Estimated by a model fitted to DFT

a film of trigonal lithium hexafluorozirconate (10-10) on orthorhombic silver thiophosphate (100) was studied in ML-estimated r²SCAN+rVV10, where its interfacial work of separation equals 0.29 J/m^2.
a film of orthorhombic IrGe (011) on cubic YIr2 (110) was studied in ML-estimated r²SCAN+rVV10, where its interfacial work of separation equals 3.66 J/m^2.
Within ML-estimated r²SCAN+rVV10, a film of trigonal discandium carbide (0001) on palmierite-type strontium orthovanadate (0001) (remark: this method failed a lab check: work of separation) is found to have an interfacial work of separation of 1.21 J/m^2.
a film of tetragonal molybdenum dioxide (101) on NaTl-type LiGa (111) was studied in ML-estimated r²SCAN+rVV10, where its interfacial work of separation equals 2.16 J/m^2.
Within ML-estimated r²SCAN+rVV10, a film of α-V3S (110) on cubic TiW (100) [bcc (100)] is found to have an interfacial work of separation of 4.8 J/m^2.
Within ML-estimated r²SCAN+rVV10, a film of orthorhombic GeAsSe (001) on trigonal cadmium metaarsenate (10-10) is found to have an interfacial work of separation of 0.45 J/m^2.
Within ML-estimated r²SCAN+rVV10, a film of MAX-phase V2GaC (0001) on A15 Nb3Te (111) is found to have an interfacial work of separation of 4.14 J/m^2.
Within ML-estimated r²SCAN+rVV10, a film of rhombohedral KTbS2 (10-14) on orthorhombic barium metaplumbate (001) is found to have an interfacial work of separation of 0.93 J/m^2.
Within ML-estimated r²SCAN+rVV10, P-3m1 La2O2Se(01-11) on P-3m1 SrZn2As2(10-11) is found to have an interfacial work of separation of 1.13 J/m^2.
Within ML-estimated r²SCAN+rVV10, a film of cubic V3Sb (110) on cubic scandium antimonide (100) is found to have an interfacial work of separation of 2.62 J/m^2.
Within ML-estimated r²SCAN+rVV10, In(101) on ThO2(111) (fluorite structure) (remark: this method failed a lab check: a work of adhesion's change between two substrates) is found to have an interfacial work of separation of 0.54 J/m^2.
Within ML-estimated r²SCAN+rVV10, a film of trigonal titanium diselenide (0001) on cubic cesium hexachlorostannate (111) (remark: this method failed a lab check: work of separation) is found to have an interfacial work of separation of 0.26 J/m^2.
a film of tetragonal V8N (100) on cubic lutetium monosulfide (100) was studied in ML-estimated r²SCAN+rVV10, where its interfacial work of separation equals 2.59 J/m^2.
Within ML-estimated r²SCAN+rVV10, a film of perovskite potassium magnesium hydride (110) on cubic potassium oxide (111) is found to have an interfacial work of separation of 0.27 J/m^2.
Within ML-estimated r²SCAN+rVV10, a film of fcc palladium (110) on trigonal AgScSe2 (0001) (remark: this method failed a lab check: work of separation) is found to have an interfacial work of separation of 1.96 J/m^2.
P63/mmc Re(10-11) on I41/amd TiO2(101) was studied in ML-estimated r²SCAN+rVV10 (remark: this method failed a lab check: work of separation), where its interfacial work of separation equals 2.09 J/m^2.
rhodium (001)/Si-ended trivanadium silicide (111) (A15 structure) was studied in ML-estimated r²SCAN+rVV10 (remark: this method has passed no lab check, and failed one on pairs that react), where its interfacial work of separation equals 5.69 J/m^2.
Within ML-estimated r²SCAN+rVV10, a film of bcc tantalum (110) on tetragonal MnGa (001) is found to have an interfacial work of separation of 4.72 J/m^2.
a film of cubic gallium phosphide (110) on olivine-type calcium orthogermanate (010) was studied in ML-estimated r²SCAN+rVV10, where its interfacial work of separation equals 1.14 J/m^2.
P-31m Ta2N(11-2-1) on P-62m TaN(11-20) was studied in ML-estimated r²SCAN+rVV10, where its interfacial work of separation equals 4.05 J/m^2.
P63/mmc Ti(10-11) on Pna21 ZnSiN2(010) was studied in ML-estimated r²SCAN+rVV10 (remark: this method failed a lab check: work of separation), where its interfacial work of separation equals 3.51 J/m^2.
a film of CrB-type nickel monoboride (111) on tetragonal strontium orthotitanate (001) was studied in ML-estimated r²SCAN+rVV10 (remark: this method failed a lab check: work of separation), where its interfacial work of separation equals 1.51 J/m^2.
Within ML-estimated r²SCAN+rVV10, a film of L12 HfIr3 (111) on C15 NdPt2 (111) is found to have an interfacial work of separation of 4.14 J/m^2.
Within ML-estimated r²SCAN+rVV10, P63/mmc Ti2AlN(0001) on Immm K2PtS2(001) (remark: this method failed a lab check: work of separation) is found to have an interfacial work of separation of 0.49 J/m^2.